Surrogate-model predictions

Calculations on P-6m2 WC(10-11) on I41/amd Sn(101) with ML-r2SCAN+rVV10 yield a work of separation W_sep of 2.65 J/m^2.

With ML-r2SCAN+rVV10, we obtain for Pm-3m BaNbO3(100) on P21/m ZrTe3(001) a work of separation W_sep of 1.38 J/m^2.

Calculations on a film of Cu3Au-type HfIr₃(111) on hexagonal NiAs(101̄0) with ML-r2SCAN+rVV10 yield a work of separation W_sep of 3.25 J/m^2.

With ML-r2SCAN+rVV10, we obtain for corundum-structured Al₂O₃(112̄0) with a RuAl(110) overlayer (remark: this method failed a lab check: a work of adhesion's change between two substrates) a work of separation W_sep of 1.76 J/m^2.

Calculations on a film of tetragonal MnGa(001) on cubic HfC(100) with ML-r2SCAN+rVV10 yield a work of separation W_sep of 2.75 J/m^2.

Calculations on P42/mnm MgF2(100) on P-43m Cu3TaS4(110) with ML-r2SCAN+rVV10 yield a work of separation W_sep of 0.43 J/m^2.

Calculations on Ga(010) on OsO2(110) (rutile structure) with ML-r2SCAN+rVV10 (remark: this method has passed no lab check, and failed one on pairs that react) yield a work of separation W_sep of 2.39 J/m^2.

With ML-r2SCAN+rVV10, we obtain for Pnma SnSe(100) on Fm-3m Mg2Ge(110) a work of separation W_sep of 0.87 J/m^2.

With ML-r2SCAN+rVV10, we obtain for a film of β-Co(111) on cubic ZrC(100) a work of separation W_sep of 2.89 J/m^2.

With ML-r2SCAN+rVV10, we obtain for P42/nmc HfO2(100) on R-3m B(11-20) a work of separation W_sep of 2.56 J/m^2.

Calculations on a film of B2 HoHg(111) on antifluorite K₂S(111) with ML-r2SCAN+rVV10 (remark: this method failed a lab check: work of separation) yield a work of separation W_sep of 1.01 J/m^2.

With ML-r2SCAN+rVV10, we obtain for a film of trigonal Mg₃Nb₆O₁₁(101̄0) on orthorhombic InGaN₂(100) [wurtzite (11-20)] a work of separation W_sep of 1.79 J/m^2.

With ML-r2SCAN+rVV10, we obtain for a film of CuAu-I-type MnPt(001) on t-ZrO₂(001) (remark: this method failed a lab check: work of separation) a work of separation W_sep of 1.7 J/m^2.

With ML-r2SCAN+rVV10, we obtain for Ga(010) on Al-ended Ti2AlN(0001) (211 MAX structure) (remark: this method has passed no lab check, and failed one on pairs that react) a work of separation W_sep of 1.96 J/m^2.

Calculations on Pm-3m HoRh(100) on P63/mcm Ti5Si3(10-10) with ML-r2SCAN+rVV10 yield a work of separation W_sep of 4.45 J/m^2.

Calculations on a film of bct In(110) on hexagonal Pt₂Si₃(0001) with ML-r2SCAN+rVV10 yield a work of separation W_sep of 1.99 J/m^2.

Calculations on a film of cubic LaZn(110) on MgCu2-type HfMo₂(110) with ML-r2SCAN+rVV10 yield a work of separation W_sep of 3.3 J/m^2.

With ML-r2SCAN+rVV10, we obtain for P21/c MoO2(010) on P6222 NbGe2(10-10) a work of separation W_sep of 1.8 J/m^2.

Calculations on a film of monoclinic YNbO₄(010) on orthorhombic BiInO₃(110) with ML-r2SCAN+rVV10 yield a work of separation W_sep of 0.62 J/m^2.

Calculations on a film of fcc Cu(111) on bcc Cs(110) with ML-r2SCAN+rVV10 yield a work of separation W_sep of 0.99 J/m^2.

Calculations on a film of orthorhombic AuSn₄(001) on tetragonal InBi(001) with ML-r2SCAN+rVV10 yield a work of separation W_sep of 0.58 J/m^2.

With ML-r2SCAN+rVV10, we obtain for a film of bct In(001) on orthorhombic Cu₂SnTe₃(010) a work of separation W_sep of 0.66 J/m^2.

Calculations on P63/mcm Y5Si3(0001) on Fm-3m Mg2Sn(111) with ML-r2SCAN+rVV10 (remark: this method failed a lab check: work of separation) yield a work of separation W_sep of 2.14 J/m^2.

Calculations on a film of body-centered cubic Na(100) on hexagonal Ru(0001) with ML-r2SCAN+rVV10 yield a work of separation W_sep of 1.49 J/m^2.